Within ML-r2SCAN+rVV10 and r2SCAN, TiTa2Fe2CoAs3 (Imm2) is found to have a polaron binding energy for electrons of 19 meV. Ba2Zr3O8 (C2/m) was studied in ML-DFT (r2SCAN), where its polaron binding energy for electrons equals 253 meV. NbCeKO5 (#15) was studied in ML-DFT (r2SCAN), where its polaron binding energy for electrons equals 336 meV. Within ML-DFT (r2SCAN), Ca3OS2 (#164) is found to have a polaron binding energy for electrons of 95 meV. Bi4MgCl2 (#60) was studied in ML-r2SCAN+rVV10 and r2SCAN, where its polaron binding energy for electrons equals 11 meV. SnBaOSe (#62) was studied in ML-r2SCAN+rVV10 and r2SCAN, where its polaron binding energy for electrons equals 42 meV. Within ML-DFT (r2SCAN), Ga9In2As11 (#15) is found to have a polaron binding energy for electrons of 3 meV. Ga6La4O15 (#11) was studied in ML-DFT (r2SCAN), where its polaron binding energy for electrons equals 125 meV. AgYSrSeTe2 (#63) was studied in ML-DFT (r2SCAN), where its polaron binding energy for electrons equals 32 meV. Within ML-DFT (r2SCAN), LaAlMoO6 (Aea2) is found to have a polaron binding energy for electrons of 287 meV. TlPF6 (P63/mmc) was studied in ML-r2SCAN+rVV10 and r2SCAN, where its polaron binding energy for electrons equals 190 meV. malayaite (SnCaSiO5) was studied in ML-DFT (r2SCAN), where its polaron binding energy for electrons equals 151 meV. Within ML-DFT (r2SCAN), YLiSb4O12 (#119) is found to have a polaron binding energy for electrons of 114 meV. scandium monosilicate (#15) was studied in ML-DFT (r2SCAN), where its polaron binding energy for electrons equals 368 meV. Ga2Sr3P4 (#58) was studied in ML-DFT (r2SCAN), where its polaron binding energy for electrons equals 21 meV. Within ML-DFT (r2SCAN), cadmium metaarsenate (#15) is found to have a polaron binding energy for electrons of 109 meV. Within ML-DFT (r2SCAN), yttrium oxyorthogermanate (#62) is found to have a polaron binding energy for electrons of 136 meV. Within ML-r2SCAN+rVV10 and r2SCAN, AgPb4O4Br (P-1) is found to have a polaron binding energy for electrons of 64 meV. Within ML-DFT (r2SCAN), CsY3GeSe7 (#173) is found to have a polaron binding energy for electrons of 39 meV. Within ML-r2SCAN+rVV10 and r2SCAN, MoO8Br2 (#14) is found to have a polaron binding energy for electrons of 221 meV. Within ML-r2SCAN+rVV10 and r2SCAN, Mg2OBr2 (#72) is found to have a polaron binding energy for electrons of 77 meV. BeCu3O4 (#31) was studied in ML-DFT (r2SCAN), where its polaron binding energy for electrons equals 127 meV. Within ML-DFT (r2SCAN), Ca4OBr6 (P42/nmc) is found to have a polaron binding energy for electrons of 83 meV. BeSnP2 (Pna21) was studied in ML-DFT (r2SCAN), where its polaron binding energy for electrons equals 9 meV. Within ML-DFT (r2SCAN), Ba2SiOF6 (#9) is found to have a polaron binding energy for electrons of 183 meV. Within ML-DFT (r2SCAN), CsLi7P4O14 (#34) is found to have a polaron binding energy for electrons of 196 meV. K4Ca4Y3ErSe12 (Cmcm) was studied in ML-DFT (r2SCAN), where its polaron binding energy for electrons equals 59 meV. In2Si2S7 (#227) was studied in ML-DFT (r2SCAN), where its polaron binding energy for electrons equals 31 meV. SrGaAsO (P63mc) was studied in ML-DFT (r2SCAN), where its polaron binding energy for electrons equals 19 meV. Within ML-DFT (r2SCAN), PbCdS2 (#26) is found to have a polaron binding energy for electrons of 34 meV. Rb4Cs2Sb6O3F30 (#2) was studied in ML-DFT (r2SCAN), where its polaron binding energy for electrons equals 193 meV. Within ML-DFT (r2SCAN), GaGeO3 (#162) is found to have a polaron binding energy for electrons of 88 meV.